Surrogate-model predictions

crystal, system, method, remark, result
4H-SiC, O on C's site next to interstitial Co, surrogate HSE06, shallow levels aren't counted, thermodynamic charge transition level (+1/0) from the valence band 2.6 eV
monoclinic HfO2, interstitial Cr next to interstitial Mn, ML-HSE06, shallow levels aren't counted, +3/+2 thermodynamic level below the CBM 3.08 eV